Surrogate-model predictions

ML-r²SCAN+rVV10 gives orthorhombic ScSi(010) on a tetragonal V3B2(201) substrate a work of separation of 3.06 J/m². ML-r²SCAN+rVV10 predicts that cubic AlAs(110) on a hexagonal InGaO3(0001) substrate has a work of separation of 1.9 J/m².